Calculated results with some random noise added

Compound	System	Functional	(-3/-2) level relative to the valence band maximum [eV]
m-hafnium dioxide	hafnium–oxygen divacancy	approximate HSE	5.55